Estimates for ideal, clean interfaces

Task: estimate the ML-r2SCAN+rVV10 result for a cubic Fe (110)/cubic Si (111) stack (remark: this method failed a lab check: work of separation).
Answer: work of separation 3.29 J/m²

Task: estimate the ML-r2SCAN+rVV10 result for P63/mmc Ti2GaN(0001) on Fd-3m LaPt2(110).
Answer: work of separation 4.04 J/m²

Task: estimate the ML-r2SCAN+rVV10 result for Fd-3m LiGa(110) on R-3m BaGeF6(01-12) (remark: this method failed a lab check: work of separation).
Answer: work of separation 0.84 J/m²

Q: What does ML-r2SCAN+rVV10 give for a rhombohedral Y6WO12 (11-20)/rhombohedral RbLuO2 (10-14) stack?
A: The work of separation is 1.1 J/m².

Q: What does ML-r2SCAN+rVV10 give for a trigonal CaMg2N2 (0001)/cubic PbF2 (111) stack?
A: The work of separation is 0.79 J/m².

Task: estimate the ML-r2SCAN+rVV10 result for a rhombohedral RbTmS2 (0001)/monoclinic Y2Si2O7 (110) stack.
Answer: work of separation 0.26 J/m²

Q: What does ML-r2SCAN+rVV10 give for Ru (0001) on top of La-terminated La2SiO5 (010) (remark: this method failed a lab check: a work of adhesion's change between two substrates)?
A: The work of separation is 1.13 J/m².

Q: What does ML-r2SCAN+rVV10 give for a hexagonal Sm (0001)/CuAu-type NbIr (101) stack?
A: The work of separation is 3.49 J/m².